{"compound": "Hf2CrMg3", "space_group": "R-3m", "method": "ML-r2SCAN", "bulk modulus B [GPa]": 69}
{"compound": "Hf5Mg3Sc6Te21Se", "space_group": "P-1", "method": "ML-r²SCAN+rVV10", "predicted minimum vertical gap between the valence and conduction bands [eV]": 0.77}